{"compound": "In0.66Sn0.25W0.05Mg0.04O1.68 glass", "method": "ML-r2SCAN+rVV10", "remark": "a learned potential made the glass", "gravimetric density [g/cm³]": 6.75}
{"compound": "amorphous Ca58Si34La8 oxide", "method": "ML-r2SCAN+rVV10", "remark": "a learned potential made the glass", "gravimetric density [g/cm³]": 3.25}
{"compound": "phosphorus boron oxynitride glass (B/(P+B) = 0.05, N/(N+O) = 0.12)", "method": "ML-r2SCAN+rVV10", "remark": "a learned potential made the glass", "gravimetric density [g/cm³]": 2.57}
{"compound": "amorphous As44Sb15S41", "method": "ML-r2SCAN+rVV10", "remark": "a learned potential made the glass", "gravimetric density [g/cm³]": 3.96}
{"compound": "Te0.6Si0.34Ga0.06 glass", "method": "ML-r2SCAN+rVV10", "remark": "a learned potential made the glass", "gravimetric density [g/cm³]": 4.35}
{"compound": "Hf0.53La0.43Al0.04O1.77 glass", "method": "ML-r2SCAN+rVV10", "remark": "a learned potential made the glass", "gravimetric density [g/cm³]": 7.73}
{"compound": "titanium niobium oxynitride glass (Nb/(Ti+Nb) = 0.38, N/(N+O) = 0.15)", "method": "ML-r2SCAN+rVV10", "remark": "a learned potential made the glass", "gravimetric density [g/cm³]": 4.40}
{"compound": "Si0.69Hf0.31O2 glass", "method": "ML-r2SCAN+rVV10", "remark": "a learned potential made the glass", "gravimetric density [g/cm³]": 4.11}
{"compound": "Si0.51Ta0.49O2.24 glass", "method": "ML-r2SCAN+rVV10", "remark": "a learned potential made the glass", "gravimetric density [g/cm³]": 4.86}
{"compound": "amorphous Ti51Ta31La18 oxide", "method": "ML-r2SCAN+rVV10", "remark": "a learned potential made the glass", "gravimetric density [g/cm³]": 5.86}
{"compound": "Ba0.75Y0.25O1.12 glass", "method": "ML-r2SCAN+rVV10", "remark": "a learned potential made the glass", "gravimetric density [g/cm³]": 5.35}
{"compound": "Al0.52Hf0.42Ti0.06O1.74 glass", "method": "ML-r2SCAN+rVV10", "remark": "a learned potential made the glass", "gravimetric density [g/cm³]": 6.35}
{"compound": "B0.89In0.11Ox glass", "method": "ML-r2SCAN+rVV10", "remark": "a learned potential made the glass", "gravimetric density [g/cm³]": 2.53}
{"compound": "B0.62Si0.19Hf0.19O1.69 glass", "method": "ML-r2SCAN+rVV10", "remark": "a learned potential made the glass", "gravimetric density [g/cm³]": 3.42}
{"compound": "Se0.48Te0.31Sb0.21 glass", "method": "ML-r2SCAN+rVV10", "remark": "a learned potential made the glass", "gravimetric density [g/cm³]": 5.31}
{"compound": "Al0.4Hf0.33Zr0.27O1.8 glass", "method": "ML-r2SCAN+rVV10", "remark": "a learned potential made the glass", "gravimetric density [g/cm³]": 6.22}
{"compound": "amorphous Na41Si38Zr16La5 oxide", "method": "ML-r2SCAN+rVV10", "remark": "a learned potential made the glass", "gravimetric density [g/cm³]": 3.20}
{"compound": "amorphous Fe52Au40Si8", "method": "ML-DFT (r2SCAN)", "remark": "a learned potential made the glass", "gravimetric density [g/cm³]": 11.82}
{"compound": "Se0.86Zn0.1Sn0.04 glass", "method": "ML-r2SCAN+rVV10", "remark": "a learned potential made the glass", "gravimetric density [g/cm³]": 4.45}
{"compound": "Hf0.74Y0.26O1.87 glass", "method": "ML-r2SCAN+rVV10", "remark": "a learned potential made the glass", "gravimetric density [g/cm³]": 8.43}
{"compound": "amorphous Ge31Si10Te41Se18", "method": "ML-r2SCAN+rVV10", "remark": "a learned potential made the glass", "gravimetric density [g/cm³]": 4.82}
{"compound": "amorphous Si74Zr26 oxynitride with 80% N", "method": "ML-r2SCAN+rVV10", "remark": "a learned potential made the glass", "gravimetric density [g/cm³]": 3.72}
{"compound": "In0.87Si0.13O1.57 glass", "method": "ML-r2SCAN+rVV10", "remark": "a learned potential made the glass", "gravimetric density [g/cm³]": 6.35}
{"compound": "Se0.39Sb0.31Ba0.3 glass", "method": "ML-r2SCAN+rVV10", "remark": "a learned potential made the glass", "gravimetric density [g/cm³]": 5.35}
{"compound": "Ni0.53B0.41Ta0.06 glass", "method": "ML-DFT (r2SCAN)", "remark": "a learned potential made the glass", "gravimetric density [g/cm³]": 8.56}
{"compound": "Co0.73P0.15W0.07B0.05 glass", "method": "ML-DFT (r2SCAN)", "remark": "a learned potential made the glass", "gravimetric density [g/cm³]": 9.30}
{"compound": "amorphous Hf78Nb22 oxide", "method": "ML-r2SCAN+rVV10", "remark": "a learned potential made the glass", "gravimetric density [g/cm³]": 8.31}
{"compound": "Y0.41Zr0.35Ta0.24O1.92 glass", "method": "ML-r2SCAN+rVV10", "remark": "a learned potential made the glass", "gravimetric density [g/cm³]": 6.19}
{"compound": "hafnium lutetium silicon oxynitride glass (Lu/(Hf+Lu+Si) = 0.39, Si/(Hf+Lu+Si) = 0.11, N/(N+O) = 0.63)", "method": "ML-r2SCAN+rVV10", "remark": "a learned potential made the glass", "gravimetric density [g/cm³]": 9.37}
{"compound": "zirconium aluminum oxynitride glass (Al/(Zr+Al) = 0.07, N/(N+O) = 0.25)", "method": "ML-r2SCAN+rVV10", "remark": "a learned potential made the glass", "gravimetric density [g/cm³]": 5.44}
{"compound": "Sn0.49In0.39La0.07Al0.05O1.75 glass", "method": "ML-r2SCAN+rVV10", "remark": "a learned potential made the glass", "gravimetric density [g/cm³]": 6.55}
{"compound": "As0.36Sb0.3Te0.18Se0.16 glass", "method": "ML-r2SCAN+rVV10", "remark": "a learned potential made the glass", "gravimetric density [g/cm³]": 5.47}